Values estimated by a neural network for possibly hypothetical materials (not first-principles results).

* orthorhombic Li₂TeO₄ (lithium tellurate) [Pbcn, orthorhombic], T = 300 K: ML-r2SCAN volumetric heat capacity at constant volume 2.91 MJ/(m³ K)